Estimated by a model fitted to DFT

## monoclinic HfO2 (P21/c), nearest-neighbour configuration of Nb at a site normally held by Hf and an extra K atom between lattice sites
ML-estimated HSE06 results
binding energy with pair and constituents neutral: 1.57 eV